Surrogate-model predictions

3C-silicon carbide, nearest-neighbor Be(Si)–Cl(C) pair
functional: ML-estimated HSE06
E_bind (E_F = E_v + E_g/2, energy released on pairing): 4.3 eV

cuprite cuprous oxide, nearest-neighbor Ge(Cu)–Zn(Cu) pair
functional: surrogate HSE06
E_bind (Ge(Cu)^{0} + Zn(Cu)^{0} → (Ge(Cu)-Zn(Cu))^{0}, energy released on pairing): 0.53 eV

corundum (alumina), nearest-neighbor Al(O)–Y(Al) pair
functional: surrogate HSE06
remark: shallow levels aren't counted
ε(-1/-3) − E_v: 8.1 eV

silicon, nearest-neighbor O(Si)–Zn(Si) pair
functional: estimated HSE06
E_bind (O(Si)^{0} + Zn(Si)^{-1} → (O(Si)-Zn(Si))^{-1}, energy released on pairing): 2.27 eV

fluorite calcium fluoride, nearest-neighbor Al(Ca)–Nb(Ca) pair
functional: estimated HSE06
remark: shallow levels aren't counted
ε(0/-1) − E_v: 8.47 eV

monoclinic hafnium oxide [P21/c], interstitial Pd diffusion, charge state +2
functional: ML-HSE06
migration barrier: 3.77 eV

rhombohedral lithium tantalate [R3c], interstitial Au diffusion, charge state +3
functional: ML-estimated r2SCAN
migration barrier: 2.23 eV

CuAu-type GaInAs2, nearest-neighbor Ni(i)–Ni(i) pair, ordered arrangement of the alloy atoms
functional: ML-estimated HSE06
E_bind (Ni(i)^{0} + Ni(i)^{+1} → (Ni(i)-Ni(i))^{+1}, energy released on pairing): 0.24 eV

aluminum, V(Al)-mediated B(Al) diffusion
functional: surrogate r2SCAN
migration barrier: 1.37 eV

hafnon (hafnium silicate), nearest-neighbor Cu(Si)–K(i) pair
functional: estimated HSE06
remark: shallow levels aren't counted
ε(0/-1) − E_v: 1.93 eV

germanium, interstitial Mo diffusion, charge state +2
functional: surrogate r2SCAN
migration barrier: 1.04 eV

tetragonal strontium titanate [I4/mcm], nearest-neighbor Sc(Ti)–Zn(Ti) pair
functional: ML-predicted HSE06
remark: shallow levels aren't counted
ε(0/-1) − E_v: 0.47 eV

rutile tin dioxide [P42/mnm], nearest-neighbor Sb(Sn)–Y(Sn) pair
functional: ML-estimated HSE06
E_bind (neutral pair from neutral constituents, energy released on pairing): 2.71 eV

zinc-blende SiGe [F-43m], Ca on Ge's site next to Sb on Si's site, an ordered alloy
functional: ML-estimated HSE06
E_bind (Ca(Ge)^{0} + Sb(Si)^{+1} → (Ca(Ge)-Sb(Si))^{+1}, energy released on pairing): 0.63 eV

2H-molybdenum disulfide [P63/mmc], nearest-neighbor C(S)–Co(i) pair
functional: ML-predicted HSE06
remark: shallow levels aren't counted
ε(+1/0) − E_v: 0.23 eV

gallium arsenide, interstitial C diffusion, charge state -2
functional: ML-r2SCAN
migration barrier: 1.02 eV